These calculated values have been blurred a little, so none is exact.

The approximate r2SCAN meta-GGA prediction for the vacancy–solute binding energy (positive values indicate attraction) of the vanadium–vacancy pair moving on the tantalum sublattice in bcc Ta is 0.2 eV.
We consider the copper–vacancy pair moving on the aluminum sublattice in Al, for which the approximate r2SCAN meta-GGA vacancy–solute binding energy (positive values indicate attraction) is 0.1 eV.
The vacancy–solute binding energy (positive values indicate attraction) for the magnesium–vacancy pair moving on the platinum sublattice in Pt, according to approximate r2SCAN meta-GGA, is about -0.1 eV.
Approximate r2SCAN meta-GGA puts the vacancy–solute binding energy (positive values indicate attraction) for the platinum–vacancy pair moving on the silver sublattice in Ag at 0.03 eV.
For Ta migration by the vacancy mechanism in Au (Fm-3m, fcc, on Au's site, paired with a vacancy of Au), approximate r2SCAN meta-GGA gives the vacancy–solute binding energy (positive values indicate attraction) as about 0.1 eV.
System: the silver–vacancy pair moving on the titanium sublattice in hcp Ti; functional: approximate r2SCAN meta-GGA; vacancy–solute binding energy (positive values indicate attraction): 0.2 eV.
For Al migration by the vacancy mechanism in Ni (Fm-3m, fcc, on Ni's site, paired with a vacancy of Ni), we find the approximate r2SCAN meta-GGA vacancy–solute binding energy (positive values indicate attraction) to be 0.1 eV.
Based on approximate r2SCAN meta-GGA, the vacancy–solute binding energy (positive values indicate attraction) for Mn migration by the vacancy mechanism in Ta (Im-3m, bcc, on Ta's site, paired with a vacancy of Ta) is estimated at 0.28 eV.
Based on approximate r2SCAN meta-GGA, the vacancy–solute binding energy (positive values indicate attraction) for W migration by the vacancy mechanism in Rh (Fm-3m, fcc, on Rh's site, paired with a vacancy of Rh) is estimated at -0.05 eV.
For the vacancy–solute binding energy (positive values indicate attraction) of the germanium–vacancy pair moving on the iridium sublattice in Ir, approximate r2SCAN meta-GGA yields about 0.32 eV.
With approximate r2SCAN meta-GGA, the vacancy–solute binding energy (positive values indicate attraction) for the indium–vacancy pair moving on the molybdenum sublattice in Mo is 0.63 eV.
With the approximate r2SCAN meta-GGA functional, the vacancy–solute binding energy (positive values indicate attraction) for the nickel–vacancy pair moving on the titanium sublattice in hcp Ti works out to 0.09 eV.
The approximate r2SCAN meta-GGA data give the vacancy–solute binding energy (positive values indicate attraction) for Si migration by the vacancy mechanism in Ni (Fm-3m, fcc, on Ni's site, paired with a vacancy of Ni) as about 0.1 eV.
The vacancy–solute binding energy (positive values indicate attraction) for the manganese–vacancy pair moving on the iridium sublattice in Ir, according to approximate r2SCAN meta-GGA, is -0.08 eV.
Our approximate r2SCAN meta-GGA estimate of the vacancy–solute binding energy (positive values indicate attraction) for Ta migration by the vacancy mechanism in Au (Fm-3m, fcc, on Au's site, paired with a vacancy of Au) is about 0.2 eV.
Approximate r2SCAN meta-GGA predicts the vacancy–solute binding energy (positive values indicate attraction) for the magnesium–vacancy pair moving on the silver sublattice in Ag to be about 0.02 eV.
In this work, the vacancy–solute binding energy (positive values indicate attraction) for the zirconium–vacancy pair moving on the ruthenium sublattice in Ru at the approximate r2SCAN meta-GGA level is 0.49 eV.
Evaluating the vacancy–solute binding energy (positive values indicate attraction) for the silver–vacancy pair moving on the tungsten sublattice in W with approximate r2SCAN meta-GGA gives about 0.66 eV.
